Machine-learning estimates, not calculations

{"formula": "SrCN2(01-12) [R-3m]/Si(100) [Fd-3m]", "xc": "surrogate r2SCAN+rVV10", "work per unit area to separate the interface into two free surfaces [J m⁻²]": 1}
{"formula": "Fm-3m SnF3(100) on P3121 Te(10-10)", "xc": "surrogate r2SCAN+rVV10", "work per unit area to separate the interface into two free surfaces [J m⁻²]": 0.2}
{"formula": "LuS(100) [Fm-3m]/K(111) [Im-3m]", "xc": "surrogate r2SCAN+rVV10", "work per unit area to separate the interface into two free surfaces [J m⁻²]": 0.3}
{"formula": "Sn-terminated Zr2SnC(0001) with a Re(0001) overlayer", "xc": "surrogate r2SCAN+rVV10", "remark": "this method has passed no lab check, and failed one on pairs that react", "reversible work per unit area to separate the interface into two free surfaces [J m⁻²]": 3.5}
{"formula": "Zr(10-10) [P6_3/mmc]/Pt3Ge(211) [I4/mcm]", "xc": "surrogate r2SCAN+rVV10", "work per unit area to separate the interface into two free surfaces [J m⁻²]": 5}
{"formula": "WSe2(0001) [P6_3/mmc]/K3P(10-10) [P6_3/mmc]", "xc": "surrogate r2SCAN+rVV10", "work per unit area to separate the interface into two free surfaces [J m⁻²]": 0.3}
{"formula": "Cu2SiS3(010) [Cc]/KrF2(112) [I4/mmm]", "xc": "surrogate r2SCAN+rVV10", "work per unit area to separate the interface into two free surfaces [J m⁻²]": 2.2}
{"formula": "Cu(110) [Fm-3m]/CsGeI3(11-20) [R3m]", "xc": "surrogate r2SCAN+rVV10", "remark": "this method failed a lab check: work of separation", "work per unit area to separate the interface into two free surfaces [J m⁻²]": 1.1}
{"formula": "Tb(10-10) [P6_3/mmc]/YGa2(10-11) [P6/mmm]", "xc": "surrogate r2SCAN+rVV10", "work per unit area to separate the interface into two free surfaces [J m⁻²]": 2.4}
{"formula": "NdGa2(0001) [P6/mmm]/Ba3As2O8(0001) [R-3m]", "xc": "surrogate r2SCAN+rVV10", "remark": "this method failed a lab check: work of separation", "work per unit area to separate the interface into two free surfaces [J m⁻²]": 0.8}
{"formula": "SeO2(100) [P4_2/mbc]/ZrSe3(001) [P2_1/m]", "xc": "surrogate r2SCAN+rVV10", "work per unit area to separate the interface into two free surfaces [J m⁻²]": 0.1}
{"formula": "ZrRu(100) [Pm-3m]/SnO2(100) [P4_2/mnm]", "xc": "surrogate r2SCAN+rVV10", "remark": "this method failed a lab check: work of separation", "work per unit area to separate the interface into two free surfaces [J m⁻²]": 4.8}